compound, space group, theory, enthalpy of formation [eV/atom]
Ca₂Pt₃GaSb₄, "P-4m2, No. 115", ML-r2SCAN, -0.71
Rb₂SnO₂, "P2₁2₁2₁, No. 19", ML-r²SCAN+rVV10, -1.56
ThCoBi, "F-43m, No. 216", ML-r2SCAN, -0.43
Ba₃Sr₂Mn₂, "R-3m, No. 166", ML-r2SCAN, 0.14